{"compound": "Be2Ge2AsP3", "space_group": "C2", "system": "at 300 K", "method": "ML-r2SCAN meta-GGA", "lattice thermal conductivity κl in the absence of isotopic disorder [W m-1 K-1]": 57}
{"compound": "AlSb (110) on NaErS2 (0001)", "method": "ML-r²SCAN+rVV10 with HSE06 band edges", "remark": "4f levels left out", "valence band discontinuity ΔEv (positive if higher in the film) [eV]": -0.49}
{"compound": "IrO2 (110)–monolayer WSi2N4 interface", "method": "ML-r²SCAN+rVV10", "work of separation without relaxation [J/m2]": 0.55}
{"compound": "NiSnO3 (nickel(II) stannate)", "space_group": "Pm-3m", "system": "F on the O site (F_O)", "method": "ML-r²SCAN with HSE06 band edges", "remark": "further charges may be stable", "(1+/0) donor level above the valence band [eV]": 2.44}